Surrogate-model predictions

At the ML-estimated r²SCAN+rVV10 level, Ba$_2$Nb$_5$O$_9$ (001) (P4/mmm)/manganese telluride (0001) (P6$_3$/mmc) (remark: this method failed a lab check: work of separation) shows a separation work of 0.81 J m⁻². According to ML-estimated r²SCAN+rVV10, Ta$_3$Al$_2$C (100) (P4$_1$32)/boron (01$\bar{1}$2) (R$\bar{3}$m) (remark: this method failed a lab check: work of separation) has a separation work of 4.36 J m⁻². According to ML-estimated r²SCAN+rVV10, P4/mmm BaNb4O6(100) on Fm-3m PbS(100) (remark: this method failed a lab check: work of separation) has a separation work of 1.65 J m⁻². At the ML-estimated r²SCAN+rVV10 level, Ru$_7$B$_3$ (0001) (P6$_3$mc)/calcium hydride (100) (Pnma) (remark: this method failed a lab check: work of separation) shows a separation work of 2.79 J m⁻².